Estimates from a network trained on simulations for real and hypothetical materials (not first-principles results)

Task: estimate the ML-r2SCAN+U+rVV10 result for trigonal Br6 In1 Li1 U1 in P-31c.
Answer: hole effective mass along c 1.05 m₀

Task: estimate the ML-r2SCAN+U+rVV10 result for hexagonal rubidium calcium bromide in P63/mmc.
Answer: hole effective mass along c 1.35 m₀